Rough figures, taken from calculations and perturbed at random

orthorhombic hafnium oxide (HfO<sub>2</sub>) (Pca2<sub>1</sub>), (Al<sub>Hf</sub> + Sc<sub>Hf</sub>) complex
functional: approximate HSE06
remark: the host may rearrange around Al_Hf–Sc_Hf(0)
transition level ε(0/-2) measured from the VBM: 1.66 eV

aluminum nitride (AlN), V<sub>Al</sub>
functional: approximate HSE06
remark: v_Al can rearrange into a lower defect
transition level ε(0/-1) measured from the VBM: 1.93 eV

beta-Si3N4 (P63/m), B on Si's site next to Mg on Si's site
functional: approximate HSE06
transition level ε(0/-2) measured from the VBM: 1.12 eV

rutile SnO2 (P42/mnm), F on O's site next to N on O's site
functional: approximate HSE06
remark: F_O–N_O(+6) can rearrange into a lower defect; F_O–N_O(+6) may not be converged; F_O–N_O(+5) may not be converged; the host may rearrange around F_O–N_O(+5); the host may rearrange around F_O–N_O(+6)
transition level ε(+6/+5) measured from the VBM: 0.13 eV

InGaZnO4 (P2/m), interstitial F, an ordered alloy
functional: approximate HSE06
remark: F_i(+1) can rearrange into a lower defect; F_i can rearrange into a lower defect
transition level ε(+2/+1) measured from the VBM: 0.27 eV

2H-WS2 (P63/mmc), Mo on W's site next to a vacancy of W
functional: approximate HSE06
transition level ε(0/-1) measured from the VBM: 0.26 eV

Si, (Sb<sub>Si</sub> + Si<sub>i</sub>) complex
functional: approximate HSE06
remark: Sb_Si–Si_i(+1) is lower with its parts further apart
transition level ε(+1/0) measured from the VBM: 0.68 eV

orthorhombic N<sub>2</sub>OSi<sub>2</sub> (Cmc2<sub>1</sub>), (Al<sub>Si</sub> + V<sub>N</sub>) complex
functional: approximate HSE06
remark: Al_Si–v_N can rearrange into a lower defect
transition level ε(0/-1) measured from the VBM: 4.58 eV

monoclinic O<sub>2</sub>Zr, (Cl<sub>O</sub> + Sr<sub>Zr</sub>) complex
functional: approximate HSE06
transition level ε(-1/-2) measured from the VBM: 5.04 eV

quartz (O<sub>2</sub>Si) (P3<sub>2</sub>21), (B<sub>Si</sub> + N<sub>O</sub>) complex
functional: approximate HSE06
transition level ε(0/-1) measured from the VBM: 3.52 eV

corundum (Al<sub>2</sub>O<sub>3</sub>), (C<sub>Al</sub> + O<sub>i</sub>) complex
functional: approximate HSE06
remark: the host may rearrange around C_Al–O_i(+3)
transition level ε(+3/+2) measured from the VBM: 0.08 eV

monoclinic hafnium zirconium oxide (HfZrO<sub>4</sub>) (Pc), (Si<sub>Hf</sub> + V<sub>O</sub>) complex, an ordered alloy
functional: approximate HSE06
transition level ε(0/-1) measured from the VBM: 3.99 eV

gallium arsenide (GaAs), (O<sub>As</sub> + Si<sub>As</sub>) complex
functional: approximate HSE06
remark: the host may rearrange around O_As–Si_As(-2)
transition level ε(0/-2) measured from the VBM: 0.8 eV

cubic AsB (F-43m), (V<sub>B</sub> + H<sub>i</sub>) complex
functional: approximate HSE06
transition level ε(0/-1) measured from the VBM: 0.61 eV